Calculated results with some random noise added

Within approximate HSE06 hybrid DFT, Mo diffusing interstitially in polar orthorhombic HfO2 in Pca21, #29 (q=+2) (remark: If the spin changes on the way, to 2 unpaired electrons, the barrier in r2SCAN could be as low as 2.79 eV; If the spin changes on the way, to 2 unpaired electrons, the barrier in HSE06 could be as low as 2.98 eV) is found to have a migration barrier (along [1 0 0]) of 3.15 eV.
Cl diffusing interstitially in zircon-type HfO4Si in I41/amd, #141 (q=-1) was studied in approximate r2SCAN meta-GGA (remark: In r2SCAN a form with the displaced host atom further from the guest, or the host further rearranged, lies up to 0.6 eV below the lowest compact form), where its migration barrier (along [0 0 1]) equals 0.04 eV.
Within approximate r2SCAN meta-GGA, the Co–vacancy pair moving on the Zr sublattice in rock-salt NZr in Fm-3m, #225 (remark: The lowest form has the vacancy as far from the guest as the definition allows, so they may repel, and be kept together only by the definition) is found to have a migration barrier (in all three dimensions) of 3.61 eV.
Si migration by the interstitial mechanism in YF3 in Pnma (orthorhombic, charge +4) was studied in approximate r2SCAN meta-GGA (remark: 1 of the search's elastic bands or relaxations gave no result, which could hide a lower path), where its migration barrier (along [0 1 0]) equals 2.23 eV.
The N–vacancy pair moving on the O sublattice in tetragonal OSn in P4/nmm, #129 (q=+1) was studied in approximate r2SCAN meta-GGA, where its migration barrier (within the (0 0 1) plane) equals 1.24 eV.
Within approximate r2SCAN meta-GGA, Ag diffusing interstitially in zinc-blende SZn in F-43m, #216 (q=+1) is found to have a migration barrier (in all three dimensions) of 0.44 eV.
Within approximate r2SCAN meta-GGA, N diffusing interstitially in θ-Al2O3 in C2/m, #12 (q=-3) is found to have a migration barrier (along [0 1 0]) of 1.25 eV.
Cu diffusing interstitially in bulk 2H-Se2W in P63/mmc, #194 (q=+1) was studied in approximate r2SCAN meta-GGA, where its migration barrier (within the (0 0 1) plane) equals 0.77 eV.
As diffusing interstitially in diamond-cubic Ge in Fd-3m, #227 (q=+1) was studied in approximate HSE06 hybrid DFT, where its migration barrier (in all three dimensions) equals 0.01 eV.
Within approximate r2SCAN meta-GGA, Mo diffusing interstitially in zinc-blende AsGa in F-43m, #216 (q=+2, unpaired electrons: 2) (remark: If the spin changes on the way, to 4 unpaired electrons, the barrier in r2SCAN could be as low as 1.17 eV; If the spin changes on the way, to 4 unpaired electrons, the barrier in HSE06 could be as low as 1.20 eV) is found to have a migration barrier (in all three dimensions) of 1.35 eV.
Within approximate r2SCAN meta-GGA, the Zn–vacancy pair moving on the Nb sublattice in bcc Nb in Im-3m, #229 is found to have a migration barrier (in all three dimensions) of 0.8 eV.
Within approximate r2SCAN meta-GGA, Zr migration by the interstitial mechanism in CaF2 in Fm-3m (fluorite-type, charge +2, unpaired electrons: 2) (remark: r2SCAN's barrier changed by -0.58 eV from the smaller supercell to the larger, so it may not be converged in the cell's size; The lowest form's or the saddle's largest moves, in the smaller cell and then in HSE06, add up to over 0.8 Å, so HSE06's value is less sure) is found to have a migration barrier (in all three dimensions) of 3.74 eV.
Ca migration by the vacancy mechanism in GaP in F-43m (zinc-blende, on Ga's site, paired with a vacancy of Ga, charge -4) was studied in approximate HSE06 hybrid DFT (remark: The guest and the vacancy have formal charges of one sign, so they may repel, and be kept together only by the definition; The r2SCAN search in 216 sites also met a path whose top is at only about 1.9 eV), where its migration barrier (in all three dimensions) equals 2.55 eV.
Within approximate r2SCAN meta-GGA, S migration by the interstitial mechanism in Ga2O3 in C2/m (β-phase, charge 0) is found to have a migration barrier (along [0 1 0]) of 0.4 eV.
Within approximate r2SCAN meta-GGA, K diffusing interstitially in garnet Al5O12Y3 in Ia-3d, #230 (q=+1) (remark: 1 of the search's elastic bands or relaxations gave no result, which could hide a lower path) is found to have a migration barrier (in all three dimensions) of 1.09 eV.
Cu migration by the vacancy mechanism in ZnTe in F-43m (zinc-blende, on Zn's site, paired with a vacancy of Zn, charge -3) was studied in approximate r2SCAN meta-GGA (remark: The guest and the vacancy have formal charges of one sign, so they may repel, and be kept together only by the definition), where its migration barrier (in all three dimensions) equals 1.34 eV.